- PbTe$_{2}$O$_{4}$ [P2$_{1}$/c], Sb$_\text{Te}$ defect: ML-r²SCAN+rVV10, against HSE06's band edges deepest defect level measured from the nearest band edge 1.20 eV
- La$_{2}$Pt$_{4}$AsGe$_{3}$ [P$\bar{4}$m2]: ML-DFT-r2SCAN spectral position of the reflectivity minimum 503 nm
- HgBe$_{2}$Te$_{3}$ [Cmc2$_{1}$], O$_\text{i}$ defect: ML-r²SCAN+rVV10, against HSE06's band edges deepest defect level measured from the nearest band edge 0.56 eV
- amorphous barium-tantalum-boron (65 at.% Ba, 12 at.% Ta and 23 at.% B): ML-DFT-r2SCAN (remark: a learned potential made the glass) mean coordination number 10.0